Surrogate-model predictions

[surrogate r²SCAN+rVV10] cubic NaCl (110) on tetragonal ZnGeAs₂ (110): work of separation = 0.5 J/m²
[surrogate r²SCAN+rVV10] CsCl-type YbPd (111) on full-Heusler Co₂FeAl (100): work of separation = 2.9 J/m²
[surrogate r²SCAN+rVV10] MgB₂ (10−11) with a Ga (010) overlayer (remark: this method has passed no lab check, and failed one on pairs that react): work of separation = 2 J/m²
[surrogate r²SCAN+rVV10] I4/mmm Na2HgO2(110) on Im-3 IrSb3(110): work of separation = 0.8 J/m²
[surrogate r²SCAN+rVV10] Fm-3m Cu(110) on Fm-3m Pt(111): work of separation = 4 J/m²
[surrogate r²SCAN+rVV10] rutile-type RuO₂ (100) on tetragonal ZnF₂ (100) (remark: this method failed a lab check: work of separation): work of separation = 2.2 J/m²
[surrogate r²SCAN+rVV10] trigonal Sb₂Te (0001) on tetragonal Tb₂O₂Te (103) (remark: this method failed a lab check: work of separation): work of separation = 0.5 J/m²
[surrogate r²SCAN+rVV10] cubic MgPd (111) on trigonal ZrS₂ (0001) (remark: this method failed a lab check: work of separation): work of separation = 1.3 J/m²
[surrogate r²SCAN+rVV10] orthorhombic Pd₇Se₄ (100) on cubic ThN (100): work of separation = 2.9 J/m²
[surrogate r²SCAN+rVV10] KTaO₃ (110) with a Be (0001) overlayer (remark: this method failed a lab check: a work of adhesion's change between two substrates): work of separation = 1 J/m²
[surrogate r²SCAN+rVV10] Al3Sc(111) on ThO2(111) (fluorite structure) (remark: this method failed a lab check: a work of adhesion's change between two substrates): work of separation = 0.9 J/m²
[surrogate r²SCAN+rVV10] cubic V₃Si (110) on tetragonal SnO₂ (110) (remark: this method failed a lab check: work of separation): work of separation = 3.6 J/m²